Rough figures, taken from calculations and perturbed at random

crystal & space group & case & theory & remark & result \\
\hline
wurtzite AlN & P63mc & substitutional S on the N site and the V_N defect on neighbouring sites & approximate HSE06 & - & E_C − ε(-1/-2) 0.54 eV \\
4H-SiC & P63mc & C in place of one Si atom paired with substitutional Mg on the Si sublattice & approximate HSE06 & - & CBM-referenced depth of ε(-1/-2) 1.04 eV \\
α-Al2O3 & - & Al vacancy & approximate HSE06 & v_Al(+2) can rearrange into a lower defect; the host may rearrange around v_Al(+2); the host may rearrange around v_Al(+1); v_Al can rearrange into a lower defect & transition level below conduction band (+2/+1) 7.62 eV \\
wurtzite GaN & P63mc & F_N substitutional defect in the first coordination shell of Li occupying one Ga site & approximate HSE06 & - & CBM-referenced depth of ε(+1/0) 2.53 eV \\